# Values estimated by a neural network

VMnPd3 (C2/c)
functional: ML-r²SCAN
λ × ρ0: 19.9 ×10⁻¹⁶ Ω m²

MgCo4B4 (I41/acd)
functional: ML-r²SCAN
λ × ρ0: 28.8 ×10⁻¹⁶ Ω m²